# Output of a DFT surrogate for known or invented materials (not first-principles results)

Sr2AgNi3 [Fmmm] | ML-DFT-r2SCAN | mean interband ε″ (800–2500 nm): 24.3
HfCoInAl [No. 216] | ML-DFT-r2SCAN | mean interband ε″ (800–2500 nm): 18.5
NbZn [No. 221] | ML-DFT-r2SCAN | mean interband ε″ (800–2500 nm): 29.0
Hf$_{3}$TiIn$_{4}$ [No. 123] | ML-DFT-r2SCAN | mean interband ε″ (800–2500 nm): 24.5
Zr$_{2}$RhCd$_{2}$In$_{6}$ [No. 140] | ML-DFT-r2SCAN | mean interband ε″ (800–2500 nm): 31.2
Ag$_{3}$Bi$_{3}$As$_{8}$Pt$_{4}$ [No. 216] | ML-DFT-r2SCAN | mean interband ε″ (800–2500 nm): 21.2
Ru2NbCo [P4/mmm] | ML-DFT-r2SCAN | mean interband ε″ (800–2500 nm): 53.7
Sr$_{2}$AgSn$_{2}$Ge$_{2}$Rh$_{4}$ [No. 119] | ML-DFT-r2SCAN | mean interband ε″ (800–2500 nm): 34.0
LaMg$_{3}$Zn$_{6}$Cu$_{2}$Au$_{2}$ [No. 1] | ML-DFT-r2SCAN | mean interband ε″ (800–2500 nm): 57.1
LaHf$_{4}$Ti [No. 5] | ML-DFT-r2SCAN | mean interband ε″ (800–2500 nm): 46.0
Co$_{5}$Ga [No. 189] | ML-DFT-r2SCAN | mean interband ε″ (800–2500 nm): 45.5
Y$_{2}$Ni$_{3}$IrIn$_{2}$ [No. 156] | ML-DFT-r2SCAN | mean interband ε″ (800–2500 nm): 39.6
Hf2In6Cu2Ni2PdRh2 [R3m] | ML-DFT-r2SCAN | mean interband ε″ (800–2500 nm): 34.5
Nb$_{3}$Co$_{2}$NiIr$_{4}$Se$_{4}$ [No. 63] | ML-r2SCAN+rVV10 | mean interband ε″ (800–2500 nm): 23.4
LaTiIn6 [P4/mmm] | ML-DFT-r2SCAN | mean interband ε″ (800–2500 nm): 45.9
Ga$_{14}$SnSb [No. 123] | ML-DFT-r2SCAN | mean interband ε″ (800–2500 nm): 90.8
MgPt$_{7}$Au$_{2}$Bi$_{2}$ [No. 139] | ML-DFT-r2SCAN | mean interband ε″ (800–2500 nm): 55.8
Ba$_{3}$Zr$_{6}$GaSn$_{4}$Au$_{2}$ [No. 174] | ML-DFT-r2SCAN | mean interband ε″ (800–2500 nm): 26.0
FeZrSn$_{2}$ [No. 225] | ML-DFT-r2SCAN | mean interband ε″ (800–2500 nm): 37.9
Ta$_{8}$Zn [No. 139] | ML-DFT-r2SCAN | mean interband ε″ (800–2500 nm): 53.5
PdRuIrSi$_{2}$ [No. 129] | ML-DFT-r2SCAN | mean interband ε″ (800–2500 nm): 22.1
Ta$_{12}$Nb$_{3}$Tc$_{2}$Mo$_{4}$ [No. 21] | ML-DFT-r2SCAN | mean interband ε″ (800–2500 nm): 38.5
Nb4CuC2N [R-3m] | ML-DFT-r2SCAN | mean interband ε″ (800–2500 nm): 46.2
Y$_{6}$MgNb$_{2}$ [No. 15] | ML-DFT-r2SCAN | mean interband ε″ (800–2500 nm): 43.0
La$_{8}$Te$_{3}$P$_{3}$IrSe [No. 156] | ML-r2SCAN+rVV10 | mean interband ε″ (800–2500 nm): 12.6
MnNi6Sn [P4/mmm] | ML-DFT-r2SCAN | mean interband ε″ (800–2500 nm): 41.5
Y$_{2}$TiGaAgTe$_{9}$ [No. 63] | ML-DFT-r2SCAN | mean interband ε″ (800–2500 nm): 12.5
Ca$_{2}$Pm$_{3}$HgAu$_{3}$ [No. 146] | ML-DFT-r2SCAN | mean interband ε″ (800–2500 nm): 38.4
Sr2Th3Al3Ru9C6 [Pm-3m] | ML-DFT-r2SCAN | mean interband ε″ (800–2500 nm): 29.0
MgRhGaAl$_{4}$ [No. 123] | ML-DFT-r2SCAN | mean interband ε″ (800–2500 nm): 34.0
EuCa$_{2}$H$_{6}$ [No. 10] | ML-DFT-r2SCAN | mean interband ε″ (800–2500 nm): 1.1
Sr3Sb11As2Rh15 [R3] | ML-DFT-r2SCAN | mean interband ε″ (800–2500 nm): 29.0